Surrogate-model predictions

hexagonal GaN, La_Ga-Be_i pair; surrogate HSE06; E_B (neutral): 0.44 eV
ZB GaAs, B replacing a Ga atom next to Ba replacing a Ga atom; surrogate HSE06; binding energy (positive if they attract) (B_Ga(0) + Ba_Ga(-1) → B_Ga–Ba_Ga(-1)): 0.42 eV
monoclinic ZrO2, Ba-on-Zr substitution in the first coordination shell of Co at an interstitial site; ML-HSE06; pair binding energy (Ba_Zr(-2) + Co_i(0) → Ba_Zr–Co_i(-2)): 0.39 eV
ferroelectric orthorhombic HfO2, nearest-neighbour pair of C at an interstitial site and one S atom in place of a host O atom; ML-predicted HSE06; binding energy of the pair in charge state +8: -2.38 eV